Estimates, from a fitted model

# ML-estimated bandgap [electron volts]; ML-estimated volume per atom [Å^3]; ML-estimated formation enthalpy [eV/atom]; ML-estimated zero-frequency dielectric constant
Al0.91B0.09N: 5.9 10.16 -1.6 9.7
Be0.15Zn0.85O: 3.7 11.19 -2.0 8.2
Na2CdSn2S6: 2.6 25.9 -0.80 9.3
Ag2O0.88Te0.12: 1.2 16.56 -0.23 12.2
Rb2Eu3Sm4S9Se: 1.8 27.6 -2.3 12.6
Gd0.98Eu0.01Tb0.01Sc0.01Al0.99O3: 7.1 10.46 -3.7 18.9
Ti4ZnNi3O12: 2.6 10.21 -2.5 21.6
Li0.95K0.05ZnN: 1.9 10.12 -0.46 13.2